Properties predicted by machine learning for materials that may not exist (not calculations):

| Crystal | Symmetry | System | Method | Result |
|---|---|---|---|---|
| ZnSb$_2$O$_3$F$_2$ | P$\bar{1}$, no. 2 | - | ML-r2SCAN+U+rVV10 | conduction-band effective mass 0.97 m₀ |
| Er$_4$Co$_3$H$_{24}$Ir | R$\bar{3}$m, no. 166 | neutral missing iridium atom (VIr), in the iridium-rich limit | ML-r2SCAN+rVV10 | E$_{form}$ 3.19 eV |